Estimated by a model fitted to DFT

ML-HSE06 predicts that calcium replacing hafnium complexed with rhenium replacing hafnium in baddeleyite-type HfO2 has an association energy for (Ca_Hf–Re_Hf)⁰ formed from Ca_Hf²⁻ + Re_Hf²⁺ (energy cost of separating the pair) of 1.14 eV.